In place of calculations or measurements, all entries below give a machine-learned model's estimate of what the named method would yield. Some random noise has been added.

For a system consisting of one Pd atom in an interstitial position where Yb (fcc) meets SiGe(100) (remark: an idealized interface), the estimated DFT (r2SCAN) interface segregation energy (referenced to the dopant inside the semiconductor, negative if the best interface site attracts it) is about -2.4 eV.
Entry for the B-on-Si substitution at an interface site in the Mo3Si/Si(110) stack (remark: an idealized interface): estimated DFT (r2SCAN) bulk-to-interface segregation energy = about -0.78 eV.
In this work, the overall cluster binding energy (all species neutral, positive when more stable than the fully separated parts) for a cluster of one B and two Zn substituted next to a vacancy in diamond cubic elemental silicon (Fd3̄m, cubic) at the estimated hybrid DFT (HSE06) level is about 4.05 eV.
System: P on Ge's site next to interstitial Li in diamond-cubic Ge (Fd-3m); functional: estimated hybrid DFT (HSE06); E$_{bind}$ (neutral pair from neutral constituents, energy released on pairing): 0.7 eV.
The best-site segregation energy (interface minus semiconductor interior) that estimated DFT (r2SCAN) assigns to an extra W atom between lattice sites at the interface between Ta2Si (CuAl2 type) and SiGe(100) (remark: an idealized interface) is -2.6 eV.
According to estimated r2SCAN+rVV10, the work of adhesion (energy per area to part the interface into relaxed surfaces, leaving the impurity where the energy is lower) for the NiAl(110)-on-rock salt-type VC(001) interface carrying 2.6 H atoms per square nanometre (remark: this method has passed no lab check, and failed one on pairs that react) equals 1.71 J m-2.
The predicted bulk-to-interface transfer energy (dopant energy at the best interface site minus that in the semiconductor) for one Al atom in an interstitial position at the WB (relaxed from COD 9008954)/Si(100) interface (remark: an idealized interface), using estimated DFT (r2SCAN), is -2.52 eV.
With the estimated DFT (r2SCAN) functional, the bulk-to-interface segregation energy for Ta0.6Si0.4O2.3 on Si(100) with interstitial Pt at the interface (remark: an idealized interface; a learned potential made the glass) works out to -0.6 eV.
Our estimated DFT (r2SCAN) estimate of the segregation energy (minimum dopant energy over interface sites minus its energy within the semiconductor) for B on a host lattice site at the SiGe(110) face beneath a layer of TiSi (remark: an idealized interface) is about -1.1 eV.
[estimated DFT (r2SCAN)] The interface segregation energy for Ca5Ge3 (relaxed from COD 1525750) on SiGe(110) with interstitial W at the interface (remark: an idealized interface) is about -1.2 eV.
